Estimates, from a fitted model

Columns: ML-estimated highest phonon frequency [meV]; ML-estimated melting point [kelvin]; ML-estimated room-temperature thermal conductivity [W/m·K]; ML-estimated volume per atom V₀ [Å³]
Cs<sub>3</sub>BiSe<sub>3</sub> is 23.0 966 0.45 41.4
AuHCl is 242 364 1.6 19.06
Sr<sub>3</sub>TiMo<sub>2</sub>S<sub>11</sub> is 63.3 1247 1.1 23.9
WNCl is 94.1 1391 35 15.51
FeHOF is 255 996 2.9 9.93
Ba<sub>3</sub>Mg<sub>3</sub>W<sub>2</sub>C<sub>6</sub>O<sub>24</sub> is 187 1222 2.1 12.37
SBr<sub>4</sub>N<sub>4</sub> [P2<sub>1</sub>/c] is 170 309 1.3 23.6
SbSe is 24.7 886 1.0 27.4
Fe<sub>2</sub>CuRuO<sub>6</sub> is 84.1 1433 5.1 10.28
Sr<sub>2</sub>CdWSe<sub>6</sub> is 35.0 1220 0.67 26.8
Sr<sub>0.5</sub>Ca<sub>0.5</sub>IrO<sub>3</sub> is 83.8 1685 2.8 11.92
Gd<sub>2</sub>PCl<sub>3</sub> is 37.3 1290 1.4 25.6
LiAg<sub>3</sub>(PdO<sub>3</sub>)<sub>2</sub> is 76.8 1046 2.3 12.28
Sr<sub>2</sub>Fe<sub>0.1</sub>Ni<sub>0.9</sub>Te<sub>0.91</sub>O<sub>6</sub> is 93.4 1794 2.9 12.31
Mg<sub>0.5</sub>Cd<sub>0.5</sub>P<sub>2</sub>H<sub>6</sub>O<sub>7</sub> is 326 656 1.5 10.39
Sr2Ca2O5 [Pbam] is 65.5 1973 3.8 15.20
YbSi is 41.3 1672 15 21.4
Ba<sub>6</sub>Al<sub>2</sub>ZnSi<sub>3</sub>Se<sub>16</sub> is 63.9 1378 0.69 28.1
AgBrCl6 is 51.4 279 0.71 27.6
Ga3AsP2 is 45.9 1526 26 21.0
K<sub>2</sub>NaGa<sub>0.98</sub>Cr<sub>0.02</sub>F<sub>6</sub> [Fm-3m] is 67.9 1252 2.6 14.00